Neural-network predictions (not first-principles results)

amorphous Si82Ta18 oxide was studied in ML-r2SCAN (remark: a learned potential made the glass), where its per-atom formation energy equals -2.92 eV per atom.
the In0.625Al0.375As0.8125P0.1875/In0.0625Ga0.9375As0.5Sb0.5 heterojunction, pseudomorphic on InP(110) was studied in ML-HSE06 + SOC (remark: this method failed a lab check), where its valence band lineup (In0.625Al0.375As0.8125P0.1875 measured from In0.0625Ga0.9375As0.5Sb0.5) equals -0.66 eV.
Within ML-LDA, Mg6Ge5(011) surface in Ibam is found to have a surface formation energy of 0.76 J/m².
Within ML-r2SCAN on a learned potential's paths, migration of the O vacancy in Cu4OI2 in C2 (ion charge: -2, path: the easiest) is found to have a diffusion barrier of 1.06 eV.
Within an ML model of an optimally tuned hybrid with spin-orbit coupling, Al2CaSe4 in P4/nbm is found to have an estimated energy band gap of 4.29 eV.
Within ML-r2SCAN, RhLaCa3O6 in R-3c is found to have an average electron effective mass of 4.4 mₑ.
Within ML-r2SCAN+rVV10, a-TeInGaOx (Te:In:Ga = 56:22:22) (remark: a learned potential made the glass) is found to have an energy of formation ΔE_f of -1.45 eV per atom.
Within ML-r2SCAN, Cr4Te(01-18) surface in R-3m is found to have a surface formation energy of 0.85 J/m².
Cu(001) on Sb2O3(100) (valentinite structure) was studied in ML-r2SCAN+rVV10 with HSE06 band edges, where its Φ_Bn equals 1.06 eV.
Within ML-r2SCAN, PdTeS(11-1) surface in C2/m is found to have a surface formation energy of 0.28 J/m².
Within ML-r2SCAN, a-Si-Al-O-N (cation ratio Si:Al = 87:13, N/(N+O) = 0.81) (remark: a learned potential made the glass) is found to have a static dielectric constant of 8.2.
Within ML-r2SCAN+rVV10 with HSE06 band edges, Mo(110)/ZrO2(110) (polar orthorhombic hafnia structure) is found to have a Φ_Bn of 1.60 eV.
FrK2Ag3Sb2 in R-3m was studied in ML-HSE06, where its estimated energy band gap equals 1.58 eV.
Within ML-r2SCAN, a-Sn–Ge–Te (4 at.% Sn, 43 at.% Ge and 53 at.% Te) (remark: a learned potential made the glass) is found to have a static dielectric constant of 35.0.
BaLaMg2Al3Ga2S12 in P2/m was studied in ML-r2SCAN+rVV10, where its rigidity modulus equals 26.7 GPa.
Within ML-r2SCAN, Al16Br15(01-15) surface in R-3m is found to have a surface formation energy of 0.08 J/m².
amorphous Sb14Si3S75Te8 was studied in ML-r2SCAN+D3 (remark: a learned potential made the glass), where its per-atom formation energy equals -0.05 eV per atom.
cubic MgO(100) deposited on tetragonal BaMoO4(001) was studied in ML-r2SCAN+rVV10 with HSE06 band edges, where its valence band lineup (MgO measured from BaMoO4) equals 1.85 eV.
ordered Si0.5Ge0.5Bi12O20 in I23 was studied in ML-r2SCAN, where its ε_elec from r2SCAN equals 5.58.
a monoclinic Ni3Sn4(100)/orthorhombic Cd2GeAs4(001) stack, fit 2 was studied in ML-r2SCAN+rVV10 with HSE06 band edges (remark: this method failed a lab check), where its Φ_Bn equals 0.60 eV.
Within ML-r2SCAN+rVV10, SnZn2MgPN5 in P2_1 is found to have a hole effective mass of 1.65 mₑ.
Mn migration by the vacancy mechanism in Y2Mn2CoBO10 in P21/c (charge: 3, path: the easiest) was studied in ML-HSE06 on a learned potential's paths, where its diffusion barrier equals 2.75 eV.
RbNaPH in P3m1 was studied in ML-r2SCAN+rVV10, where its hole effective mass equals 1.90 mₑ.
the β-AlGaO3/β-Al1.5In0.25Ga0.25O3 heterojunction, pseudomorphic on β-Al0.5Ga1.5O3(−201) was studied in an ML model of a dielectric-dependent hybrid + SOC (remark: this method failed a lab check), where its valence band lineup (β-AlGaO3 measured from β-Al1.5In0.25Ga0.25O3) equals -0.06 eV.
PdNiSi4 in R-3m was studied in ML-r2SCAN, where its B_0 equals 151 GPa.
Ti2RaO5 in Pnma was studied in ML-r2SCANh (remark: without LO-TO splitting), where its highest-frequency Γ mode without LO–TO splitting equals 908 cm^-1.
CuAu(101) on Ni2B(112) (CuAl2 structure) was studied in ML-r2SCAN+rVV10 (remark: this method failed a lab check), where its interfacial work of separation equals 3.12 J/m².
Within ML-HSE06 + SOC, the InGaAs (In fraction 0.75)/AlGaAs (Al fraction 0.25) heterojunction, pseudomorphic on GaAs(001) (remark: this method failed a lab check) is found to have a valence band lineup (In0.75Ga0.25As measured from Al0.25Ga0.75As) of 0.40 eV.
amorphous Si61Sr39 oxide was studied in ML-r2SCAN (remark: a learned potential made the glass), where its per-atom formation energy equals -3.10 eV per atom.
Within ML-r2SCAN, NiLaSb3 in C222_1 is found to have an estimated energy band gap of 0.00 eV.
OsReVTi in F-43m was studied in ML-r2SCAN, where its bare plasma frequency ω_pl equals 3.03 eV.
Within ML-r2SCAN+rVV10, GaSiS in bilayer form (remark: this method failed a lab check) is found to have a work of adhesion of 0.248 J/m².